Estimated by a model fitted to DFT

wurtzite GaN (P63mc), Cu on Ga's site next to a vacancy of Ga by ML-estimated HSE06 => binding energy (positive if they attract) (Cu_Ga(-1) + v_Ga(0) → Cu_Ga–v_Ga(-1)) 0.78 eV
theta-Al2O3, Hf replacing an Al atom paired with a Fe atom at an interstitial site by estimated HSE06 (remark: shallow levels aren't counted) => ε(+1/0) referenced to the valence band edge 5.4 eV
zinc-blende SiGe, nearest-neighbor pair of Sn on the Ge site and a Fe_Si substitution, an ordered alloy by ML-HSE06 => binding energy when E_F lies at the conduction band's bottom 0.15 eV
beta-Ga2O3, Re_Ga substitution paired with Zn at a Ga site by ML-predicted HSE06 (remark: shallow levels aren't counted) => thermodynamic +3/+2 level above the valence band 1.28 eV
wurtzite BeO, substitutional Hf on the Be sublattice paired with interstitial Cr by ML-estimated HSE06 => binding energy of the complex formed via Hf_Be(+2) + Cr_i(0) → Hf_Be–Cr_i(+2) 1.21 eV
GaSb-I, complex of F substituting for Sb and La in place of one Ga atom by surrogate HSE06 => binding energy in the neutral charge state 1.28 eV
monoclinic ZrO2, nearest-neighbour configuration of the Zr interstitial and F on the O sublattice by ML-predicted HSE06 (remark: shallow levels aren't counted) => E(+1/0) − E_VBM 4.58 eV
rutile GeO2 (P42/mnm), Ga_Ge-Mn_Ge complex by ML-predicted HSE06 (remark: shallow levels aren't counted) => ε(-1/-2) above the valence band maximum 2.95 eV